- a-Hf0.77Zr0.14Al0.09O0.782N0.782: ML-r²SCAN+rVV10 (remark: a learned potential made the glass) formation energy per atom -2.7 eV per atom
- a-Zn70Ti10H20 (ρ = 1.908 g/cm³): ML-r²SCAN+rVV10 (remark: a learned potential made the glass) formation energy per atom 0.0 eV per atom
- Ta54Ni46 metallic glass (ρ = 2.608 g/cm³): ML-r²SCAN+rVV10 (remark: a learned potential made the glass) formation energy per atom 0.1 eV per atom
- amorphous P72La28 oxide: ML-r²SCAN+rVV10 (remark: a learned potential made the glass) formation energy per atom -2.8 eV per atom
- amorphous 74.1ZrO2-20.1SrO-5.8Ta2O5 (mol%): ML-r²SCAN+rVV10 (remark: a learned potential made the glass) formation energy per atom -3.6 eV per atom
- amorphous In79Sn13Hf8 oxide: ML-r²SCAN+rVV10 (remark: a learned potential made the glass) formation energy per atom -2.0 eV per atom
- a-Ga9Sb6Te80Se5: ML-r²SCAN+rVV10 (remark: a learned potential made the glass) formation energy per atom 0.0 eV per atom
- amorphous 55ZrO2-33MgO-12TiO2 (mol%): ML-r²SCAN+rVV10 (remark: a learned potential made the glass) formation energy per atom -3.4 eV per atom
- amorphous 76.5SiO2-14.2P2O5-9.3Al2O3 (mol%): ML-r²SCAN+rVV10 (remark: a learned potential made the glass) formation energy per atom -2.8 eV per atom
- amorphous Hf63Y26Zr11 oxide: ML-r²SCAN+rVV10 (remark: a learned potential made the glass) formation energy per atom -3.8 eV per atom
- amorphous 36.2Ta2O5-21.3Lu2O3-42.5HfO2 (mol%): ML-r²SCAN+rVV10 (remark: a learned potential made the glass) formation energy per atom -3.4 eV per atom
- amorphous Sc59Ti32Co9 oxide: ML-r²SCAN+rVV10 (remark: a learned potential made the glass) formation energy per atom -3.5 eV per atom
- a-P78B16Si6: ML-r2SCAN (remark: a learned potential made the glass) formation energy per atom -0.1 eV per atom
- a-Si50Te26Se24: ML-r²SCAN+rVV10 (remark: a learned potential made the glass) formation energy per atom -0.1 eV per atom
- amorphous Si94Te6 oxynitride with 80% N: ML-r²SCAN+rVV10 (remark: a learned potential made the glass) formation energy per atom -1.3 eV per atom
- amorphous 56.9Al2O3-15.5P2O5-27.6WO3 (mol%): ML-r²SCAN+rVV10 (remark: a learned potential made the glass) formation energy per atom -2.8 eV per atom
- amorphous Si35Sr32B17Ti16 oxide: ML-r²SCAN+rVV10 (remark: a learned potential made the glass) formation energy per atom -3.1 eV per atom
- a-Lu29As21Se34S16: ML-r²SCAN+rVV10 (remark: a learned potential made the glass) formation energy per atom -1.3 eV per atom
- amorphous 55P2O5-23Al2O3-22Ta2O5 (mol%): ML-r²SCAN+rVV10 (remark: a learned potential made the glass) formation energy per atom -2.7 eV per atom
- amorphous 55.6TiO2-33.3HfO2-11.1Al2O3 (mol%): ML-r²SCAN+rVV10 (remark: a learned potential made the glass) formation energy per atom -3.4 eV per atom
- amorphous C72Zn28 at 2.718 g/cm³: ML-r²SCAN+rVV10 (remark: a learned potential made the glass) formation energy per atom 0.4 eV per atom
- amorphous C52Si48 oxynitride with 30% N: ML-r²SCAN+rVV10 (remark: a learned potential made the glass) formation energy per atom -1.9 eV per atom
- a-Si0.91Y0.09O1.784N0.114: ML-r²SCAN+rVV10 (remark: a learned potential made the glass) formation energy per atom -2.9 eV per atom
- a-Ge32Si24Se44: ML-r²SCAN+rVV10 (remark: a learned potential made the glass) formation energy per atom -0.1 eV per atom
- a-Na0.73Si0.27O0.658N0.165: ML-r²SCAN+rVV10 (remark: a learned potential made the glass) formation energy per atom -2.1 eV per atom
- amorphous 49.3Al2O3-43.3SrO-7.5SiO2 (mol%): ML-r²SCAN+rVV10 (remark: a learned potential made the glass) formation energy per atom -3.3 eV per atom
- amorphous 61HfO2-39WO3 (mol%): ML-r²SCAN+rVV10 (remark: a learned potential made the glass) formation energy per atom -3.0 eV per atom
- amorphous C34Al58Ag8 at 2.660 g/cm³: ML-r²SCAN+rVV10 (remark: a learned potential made the glass) formation energy per atom 0.2 eV per atom
- a-Ge23S58Te19: ML-r²SCAN+rVV10 (remark: a learned potential made the glass) formation energy per atom -0.2 eV per atom
- amorphous N69In31 oxynitride with 44% N: ML-r²SCAN+rVV10 (remark: a learned potential made the glass) formation energy per atom -1.0 eV per atom
- a-Ge19Ag25Te56: ML-r²SCAN+rVV10 (remark: a learned potential made the glass) formation energy per atom 0.0 eV per atom
- a-Sr20Se56Te24: ML-r²SCAN+rVV10 (remark: a learned potential made the glass) formation energy per atom -0.5 eV per atom